Estimates only: a machine-learned model predicted what each named method would give, and no value below is a calculation or measurement. Some random noise has been added.

Density functional theory with surrogate r2SCAN meta-GGA puts the relaxed work of separation for the Rh(111)/TiO2(101) (rutile type) boundary decorated with 11.0 atoms of H per square nanometre (remark: not checked against measurements) at 0.1 J m-2.
System: a single Ru interstitial at the Si(001) face beneath a layer of HfGe2 (remark: an idealized interface); functional: surrogate r2SCAN meta-GGA; interfacial segregation energy (energy at the preferred interface site, taking the semiconductor interior as zero): -2.00 eV.
The surrogate HSE06 hybrid DFT prediction for the trap binding energy (last interstitial only, all species neutral, positive if trapped) of a single Cu interstitial trapped by a vacancy whose nearest neighbours include two Be in α-Ge is 2.3 eV.
Property: pair dissociation energy (energy needed to split the neutral pair into isolated neutral defects); system: the nearest-neighbour pair of Se occupying one S site and substitutional Sr on the Mo site in monolayer MoS2; surrogate HSE06 hybrid DFT value: 0.4 eV.
The surrogate r2SCAN+rVV10 prediction for the work of separation (relaxed separated slabs minus the joined interface, per unit area, with the impurity on its preferred side) of Ru(0001) on Zr-terminated aluminium diboride-structured ZrB2(0001) with C at 0.62 monolayer coverage trapped beneath the film (remark: this method has passed no lab check, and failed one on pairs that react) is 6.1 J m-2.
For reference, the surrogate r2SCAN+rVV10 interfacial work of separation for a film of Pt(001) on sinoite-structured Si2N2O(110) with 11.9 S atoms per square nanometre at the interface (remark: this method failed its lab check) is about 0.96 J m-2.
Note on Ru(0001) bonded to litharge-structured PbO(001) with an amount of H equivalent to 0.27 ML in between (remark: this method failed a lab check: a work of adhesion's change between two substrates): interfacial work of separation with surrogate r2SCAN+rVV10 is 0.9 J m-2.
If surrogate HSE06 hybrid DFT is used for substitutional fluorine on the sulfur site next to an interstitial iron atom in zinc blende ZnS (#216), the resulting pairing energy (energy cost of separating the pair) for neutral defects is 1.25 eV.
